Machine-learning estimates, not calculations

1. cubic LuRh₂(110) grown on orthorhombic CaTiO₃(100): ML-predicted r²SCAN+rVV10 (remark: this method failed a lab check: work of separation) work of separation 2.15 J/m²
2. I41/amd Sn(101) on Fm-3m CoSi2(111): ML-predicted r²SCAN+rVV10 work of separation 1.9 J/m²
3. cubic Pd₃Sn(100) grown on monoclinic As₂S₃(010): ML-predicted r²SCAN+rVV10 (remark: this method failed a lab check: work of separation) work of separation 1.41 J/m²
4. tetragonal TiAl(001) grown on tetragonal AlInP₂(001) [zincblende (100)]: ML-predicted r²SCAN+rVV10 (remark: this method failed a lab check: work of separation) work of separation 3.14 J/m²
5. Pbam Ru5Si3(110) on P63/mcm Hf5Si3(10-10): ML-predicted r²SCAN+rVV10 work of separation 4.9 J/m²
6. Im-3m W(110) on Pm-3m MgAg(100): ML-predicted r²SCAN+rVV10 work of separation 2.76 J/m²
7. hexagonal HfB₂(10-11) grown on hexagonal TaS₂(0001): ML-predicted r²SCAN+rVV10 work of separation 1.77 J/m²
8. Pnma SrZnO2(001) on Fm-3m CdF2(111): ML-predicted r²SCAN+rVV10 work of separation 1.82 J/m²
9. orthorhombic Na₃AgO₂(001) grown on anti-K2NiF4-type Ca₄Bi₂O(001): ML-predicted r²SCAN+rVV10 work of separation 0.51 J/m²
10. F-43m GaAs(110) on Pna21 BiInO3(100): ML-predicted r²SCAN+rVV10 work of separation 1.31 J/m²
11. cubic GaN(110) grown on cubic Cu₃TaS₄(110): ML-predicted r²SCAN+rVV10 work of separation 0.98 J/m²
12. face-centered cubic Pt(110) grown on cubic CsPbBr₃(110): ML-predicted r²SCAN+rVV10 (remark: this method failed a lab check: work of separation) work of separation 1.06 J/m²